Approximate values from a learned model for possibly hypothetical materials (not simulated directly)

When the (100) surface plane of MnMo₂B₂ in P4/mbm, tetragonal is calculated with ML-r2SCAN+rVV10, the surface energy is 3.52 J/m².

When a substitutional N impurity at the Te site (NTe) in W₃Te₂Se₄ in P6̄m2, hexagonal (at the chemical potential limit most favorable to the defect) is calculated with ML-r2SCAN+rVV10 with HSE06 band edges (remark: further charges may be stable), the formation energy with Fermi level in mid gap is 0.89 eV.

We ran ML-r2SCAN+rVV10 with HSE06 band edges on a film of Ti₅Si₃ (101̄0) on BAs (110) (remark: this method failed a lab check) and found that its electron barrier is 1.26 eV.

We ran ML-r²SCAN on a-Co₇₄Mo₁₁B₁₅ (at.%) (remark: a learned potential made the glass) and found that its density is 8.77 g/cm³.

When amorphous SiO2/HfO2 with an oxide layer of 75% Sr and 25% Ce is calculated with ML-r²SCAN (remark: a learned potential made the glass; this method failed a lab check; the HfO2 is largely crystalline), the threshold shift is -0.912 V.

We ran ML-r2SCAN+rVV10 with HSE06 band edges on P21/m Ta2Se3(10-1) on Cmcm Ta3N5(001) (remark: this method failed a lab check) and found that its electron barrier is 1.10 eV.

When Coᵢ diffusion in Co₅UV₅ in C2/m, monoclinic (path: the easiest) is calculated with ML-r2SCAN on a learned potential's paths, the migration barrier is 0.54 eV.

When the (130) surface plane of Cd₅AuBa₂ in Cmcm, orthorhombic is calculated with ML-r²SCAN, the work function is 3.03 eV.

When 1L MoSi₂N₄ in contact with Td-WTe₂ is calculated with ML-r2SCAN+rVV10, the unrelaxed work of separation is 0.26 J/m².

We ran ML-r²SCAN on amorphous SiO₂/HfO₂ with a mixed-oxide dipole layer (50% Be, 50% Ti, 10.9×10¹⁴ cations/cm²) (remark: a learned potential made the glass; this method failed a lab check; the HfO2 is largely crystalline) and found that its threshold shift is 0.030 V.

We ran ML-r2SCAN+rVV10 on Ni₃Sn₄ (100)/NbAu₂ (101̄0) (remark: this method failed a lab check) and found that its work of separation is 3.74 J/m².

We ran ML-r2SCAN+rVV10 on a neutral Se vacancy in La2ZnCd2Se6 in R3 (Se-rich) and found that its formation energy is 2.73 eV.